Machine-learning estimates (not first-principles results).

compound	space group	system	functional	remark	result
ordered GeSe0.75S0.25	R3m	-	ML-r²SCAN	-	E_f -0.19 eV per atom
SrBr2(100)	I213	from the bulk band edges	ML-r²SCAN	-	ionization energy 7.10 eV
Ca-terminated CaTiO3(010) (orthorhombic perovskite structure) with a Tl(0001) overlayer	-	-	ML-r2SCAN+rVV10 with HSE06 band edges	-	n-type barrier height 1.15 eV
Sr5GeSb2	C2/m	Al on Ge's site, in the growth that favours it most	ML-r2SCAN+rVV10 with HSE06 band edges	further charges may be stable	midgap formation energy 0.73 eV
TiS2 contact to BiOBr monolayer	-	-	ML-r2SCAN+rVV10	-	Wad (unrelaxed) 0.23 J/m2
Cu2BiO2(NbO4)	Cmc21	Mg on Cu's site, in the growth that favours it most	ML-r2SCAN with HSE06 band edges	further charges may be stable	midgap formation energy 0.88 eV
Zn(10-10) contact to SnS monolayer	-	-	ML-r2SCAN+rVV10 with HSE06 band edges	this method failed a lab check	n-type barrier height 0.94 eV
amorphous La64Bi14Si12Nb10 oxide	-	-	ML-r2SCAN+rVV10	a learned potential made the glass	Young modulus 72 GPa
CaMn3F8	Pbcn	-	ML-r2SCAN+U	-	conduction-band effective mass 0.55 m_0
ScAsB4	P6/mmm	-	ML-r²SCAN	-	shear modulus G 142 GPa
CuZn(110) on MgWO4(−111) (wolframite structure)	-	-	ML-r2SCAN+rVV10	this method failed a lab check	interface separation energy 0.62 J/m2
Co2FeAl(110) grown on V2O5(001)	-	-	ML-r2SCAN+rVV10	this method failed a lab check	work of separation per unit area 1.75 J/m2
crystalline Pd3Mo gate on a-HfO2, with 2 O/nm² at the interface	-	-	ML-r²SCAN	a learned potential made the glass; this method failed a lab check	WF_eff 4.83 eV
Na3Li9Cr2Cl16	C2	-	ML-r2SCAN+U+rVV10	-	effective mass of holes 13.2 m_0
melt-quenched amorphous MgTaSiOx (Mg:Ta:Si = 44:37:19)	-	-	ML-r²SCAN	a learned potential made the glass	per-atom formation energy -2.96 eV per atom
amorphous As61Mg23Al16 oxynitride with 33% N	-	-	ML-HSE06	a learned potential made the glass	estimated electronic band gap taking tail states into account 3.54 eV